Task: estimate the ML-r²SCAN result for Ba$_{2}$Pd$_{6}$P$_{5}$ (I4/mmm).
Answer: plasma energy ħω_p (r2SCAN) 3.9 eV

Task: estimate the ML-r²SCAN result for La$_{2}$Mg$_{2}$In (C2/m).
Answer: plasma energy ħω_p 2.1 eV

Q: What does ML-r²SCAN give for ordered Ti$_{2}$Al$_{2.5}$Ga$_{7.5}$PtRh$_{9}$ (Cmmm)?
A: The plasma energy ħω_p is 3.2 eV.

Q: What does ML-r²SCAN give for Ca3Cu2Au4 (C2/m)?
A: The plasma energy ħω_p is 5.0 eV.

Q: What does ML-r²SCAN give for La$_{10}$Ti$_{7}$Si$_{2}$Ge$_{11}$ (C2/m)?
A: The plasma energy ħω_p is 1.2 eV.

Q: What does ML-r²SCAN give for Sr$_{2}$Sc$_{4}$Ag$_{6}$Sn (P4/mmm)?
A: The plasma energy ħω_p is 3.3 eV.

Q: What does ML-r²SCAN give for Fe$_{5}$Mn (Cmmm)?
A: The plasma energy ħω_p is 5.3 eV.

Q: What does ML-r²SCAN give for Nb$_{4}$Ga$_{4}$Fe$_{3}$IrRh$_{4}$ (P4mm)?
A: The plasma energy ħω_p is 2.6 eV.

Task: estimate the ML-r2SCAN+rVV10 result for Sr2Pd3AgBi4 (P-4m2).
Answer: plasma energy ħω_p 3.9 eV

Q: What does ML-r²SCAN give for MgZr2Zn3 (P4/mmm)?
A: The plasma energy ħω_p is 3.5 eV.

Q: What does ML-r²SCAN give for MgPd$_{3}$Au$_{2}$ (Cmmm)?
A: The plasma energy ħω_p is 5.4 eV.

Task: estimate the ML-r²SCAN result for Sc$_{3}$Se$_{2}$Rh (Cmmm).
Answer: plasma energy ħω_p 3.3 eV

Task: estimate the ML-r²SCAN result for La$_{4}$Zr$_{3}$Al$_{2}$Zn$_{9}$Co$_{2}$ (P4/nmm).
Answer: plasma energy ħω_p 2.3 eV

Task: estimate the ML-r²SCAN result for Li5Si3 (P63/mcm).
Answer: plasma energy ħω_p 3.5 eV

Task: estimate the ML-r²SCAN result for Zr$_{8}$MnSi$_{2}$ (Immm).
Answer: plasma energy ħω_p 2.2 eV

Task: estimate the ML-r2SCAN+rVV10 result for CaScAsTe (R3m).
Answer: plasma energy ħω_p 1.7 eV